# Output of a DFT surrogate for materials that may not exist

ML-r2SCAN+rVV10 gives In3AsTe2 in I4/mmm a rigidity modulus of 28 GPa. ML-r2SCAN+rVV10 with HSE06 band edges predicts that the CuZn(110)–Zr-terminated SrZrO3(010) (orthorhombic perovskite structure) interface has an n-type SBH of 2.1 eV. ML-HSE06 with spin-orbit coupling where it matters, averaged at 300 K, over all directions predicts that InGaS2 in P6_3mc has an average hole effective mass (HSE06) of 0.5 mₑ. ML-DFT-r2SCAN predicts that O/Be site exchange in Zn15BeO16 in Cm (charge: 0) has a site-exchange energy for two neighboring atoms of 7.8 eV. ML-r2SCAN+rVV10 gives Rb4P4PdAu in Cmcm (temperature: 300) an average LTC at 300 K excluding isotope scattering, from r2SCAN Boltzmann transport calculations of 0.7 W/(m·K). ML-DFT-r2SCAN predicts that MgWO in Cm has a predicted band gap of 0.0 eV. ML-DFT-r2SCAN gives the (10-1) surface of Hf6TaN3 in C2/m a workfunction of 3.5 eV. ML-r2SCAN+rVV10 gives the Cu2In2At3I2 (10-1) surface in C2 an ionisation energy of 5.2 eV.